Crystal, Method, Remark, Hole barrier from the first layer into the second [eV]
"LaGaxSc1−xO3 (x = 0.25)/bismuth scandate heterojunction, (001) orientation, at the in-plane lattice constant of BiScO3", an ML model of a dielectric-dependent hybrid + SOC, this method failed a lab check, -0.9
"yttrium indium oxide/BaxSr1−xTiO3 (x = 0.5) heterojunction, (001) orientation, at the in-plane lattice constant of BaSn0.25Ti0.75O3", an ML model of a dielectric-dependent hybrid + SOC, this method failed a lab check, -0.3
"LaxY1−xScO3 (x = 0.5)/KxNa1−xNbO3 (x = 0.5) heterojunction, (001) orientation, at the in-plane lattice constant of NdScO3", an ML model of a dielectric-dependent hybrid + SOC, this method failed a lab check, -0.2
"potassium metaantimonate/SrHfxSn1−xO3 (x = 0.25) heterojunction, (001) orientation, at the in-plane lattice constant of SrTiO3", an ML model of a dielectric-dependent hybrid + SOC, this method failed a lab check, 0.1